Q: What does ML-r2SCAN with HSE06's shift give for amorphous Sb18Te60Se22 (remark: a learned potential made the glass; this method failed a lab check)?
A: The predicted band gap energy by the Tauc method is 0.61 eV.

Q: What does ML-r2SCAN+U and HSE06 give for Rh2Co3K2F17 (P21/c)?
A: The ion-clamped dielectric constant is 2.90.

Task: estimate the ML-r2SCAN+rVV10 with HSE06 band edges result for hexagonal tungsten carbide (11-20) on top of hexagonal ScAl3C3(0001) (remark: this method failed a lab check).
Answer: Schottky barrier height for electrons 0.63 eV

Q: What does ML-DFT (r2SCAN) give for TlTa on an amorphous zirconia substrate (remark: a learned potential made the glass)?
A: The unrelaxed W_sep is 0.57 J/m^2.

Task: estimate the ML-r2SCAN+rVV10 with HSE06 band edges result for Pnma PtGe(001) on P-3m1 MgI2(0001) (remark: this method failed a lab check).
Answer: Schottky barrier height for electrons 1.64 eV

Task: estimate the ML-r2SCAN+U result for AlNpK2O2F7 (P21/c).
Answer: predicted E_gap 2.44 eV

Task: estimate the ML-HSE06 with spin–orbit coupling result for the In0.625Ga0.375As/Zn0.25Cd0.3125Mg0.4375S0.75Se0.25 heterojunction on a (001) GaSb substrate (remark: this method failed a lab check).
Answer: conduction band step from In0.625Ga0.375As to Zn0.25Cd0.3125Mg0.4375S0.75Se0.25 0.83 eV

Q: What does ML-r2SCAN+rVV10 with HSE06 band edges give for a film of cubic lithium iodide (110) on orthorhombic yttrium orthoaluminate (001)?
A: The valence band step from YAlO3 to LiI is 1.54 eV.